Approximate values: calculated results with some random noise added.

Approximate r²SCAN migration barrier (along [0 0 1]) for Ag migration by the interstitial mechanism in TiO2 (P42/mnm, rutile, charge +1): 0.11 eV.
In the case of As on Si's site next to interstitial H in zinc-blende SiGe (F-43m, an ordered alloy) (remark: As_Si–H_i can rearrange into a lower defect), the binding energy (positive if they attract) (As_Si(+1) + H_i(+1) → As_Si–H_i(+2)) from approximate r²SCAN is about 0.11 eV.
Checked the approximate HSE transition level below conduction band (0/-1) for the N–C complex (N_i–C_i) in diamond cubic Si (Fd-3m, #227) and got 0.25 eV.
In the approximate HSE description of interfacial O_i in GaAs/Ge(001) (1.55×10¹⁴ cm⁻²) (remark: a nearly equal site gives another shift), the partition energy (inside GaAs less inside Ge) is about 0.5 eV.
When the sulfur impurity occupying germanium site 5 in plane 4, surrounded by 1 Ge and 3 Si, at an amorphous Ti0.50(Si,Ge)0.50 contact on Si0.5Ge0.5 (wide sample 3) is treated with approximate HSE06 with spin–orbit coupling, the segregation energy from the bulk is -1.4 eV.
Our approximate HSE06 with spin–orbit coupling estimate of the shift of the electron barrier for Si0.5Ge0.5 contacted by amorphous Ti0.50(Si,Ge)0.50 (sample 9) with Ga in place of Ge at site 3 of plane 5 (neighboring atoms: 3 Ge, 1 Si) is about 1.1 eV.
Method: approximate HSE; property: segregation energy (from the interior of Si); structure: interfacial Li_i in Si0.5Ge0.5/Si(110) (1.19×10¹⁴ cm⁻²) (remark: the alloy is an ordered stand-in); value: about -0.07 eV.
The approximate HSE binding energy (positive if they attract) (La_Hf(+2) + Zr_Hf(0) → La_Hf–Zr_Hf(+2)) for La on Hf's site next to Zr on Hf's site in monoclinic HfO2 (P21/c) (remark: the host may rearrange around La_Hf(+2)) is -0.17 eV.
The approximate r²SCAN prediction for the segregation energy (from the interior of Si0.75Ge0.25) of Be_Ge or Be_Si at the Si0.75Ge0.25/Si(110) interface (1.19×10¹⁴ cm⁻²) (remark: the alloy is an ordered stand-in) is about 0.05 eV.
Here the transition level above valence band (+1/-1) for the O–Ga complex (O_i–Ga_Ge) in diamond-cubic Ge (Fd-3m, #227) (remark: at or just beyond a band edge in HSE06) is given by approximate r²SCAN as -0.03 eV.
The value we adopt for the approximate r²SCAN transition level above valence band (+2/+1) of a N interstitial (N_i) in monoclinic HfO2 (remark: N_i can rearrange into a lower defect) is 1.29 eV.
With the approximate HSE06 with spin–orbit coupling functional, the electron barrier from the first layer into the second for GaAs0.125P0.625Sb0.25/Ge on Ge(110) (remark: this method failed a lab check: barrier for electrons) works out to about -0.5 eV.
Note on a substitutional Sc impurity (Al or In site) at the In0.5Al0.5As/InP(001) interface (1.43×10¹⁴ cm⁻²): segregation energy (from the interior of InP) with approximate HSE is about -0.03 eV.
In the case of largely disordered LaNb on amorphous ZrO2 with 7 O/nm² between them (remark: a learned potential made the glass), the unrelaxed work of separation from approximate r²SCAN is 4.52 J/m².
With exchange and correlation described by approximate r2SCAN+rVV10 with HSE06 band edges, the hole barrier for AuSn4(001) on a Bi2Te3(0001) substrate (remark: this method failed a lab check: a barrier's change between two metals on one substrate) is about 0.63 eV.
Our approximate r²SCAN estimate of the segregation energy per defect for the (510) Σ13 coincidence-site-lattice boundary of tungsten with an interstitial silicon atom in hole 3 is about -0.44 eV.
Approximate HSE binding energy (positive if they attract) (between neutral defects) for the vacancy–Ta complex (V_Zr–Ta_Hf) in monoclinic HfO4Zr (Pc, #7, ordered arrangement of the alloy atoms) (remark: the host may rearrange around Ta_Hf–v_Zr(0); Ta_Hf–v_Zr can rearrange into a lower defect; v_Zr(0) can rearrange into a lower defect; the host may rearrange around v_Zr(0); v_Zr can rearrange into a lower defect): about 3.55 eV.
For Zr in Rh at 550 K, we find the approximate r²SCAN free energy of segregation to grain boundaries to be -0.58 eV.
